# Predictions of a model fitted to DFT

We ran ML-r2SCAN on Nb25FeGe3Sb16 (C2221) and found that its Young's modulus E is 195 GPa.